GaFe₅W₂B₂ in Fmmm, point defect V(Ga)⁰, Ga-rich chemical potentials; ML-r2SCAN; formation energy 1.96 eV